Approximate values from a learned model for real and hypothetical materials.

1. YSc3O6 (yttrium scandium oxide) (P2_1/m), antisite Sc on the Y sublattice, growth conditions most conducive to defect formation: ML-r2SCAN with HSE06 band edges (remark: further charges may be stable) formation energy for EF in the middle of the band gap 0.5 eV